# Machine-learning estimates for materials that may not exist (not calculations)

- Cu6Hf2B (Fm-3m): ML-r2SCAN shear modulus 51 GPa
- CeK2RbF8 (I-4m2): ML-r2SCAN shear modulus 13.5 GPa
- Al4RhCoY2 (Amm2): ML-r2SCAN shear modulus 48.1 GPa
- Au4Tc2Cd4YK5 (I4/m): ML-r2SCAN shear modulus 10.3 GPa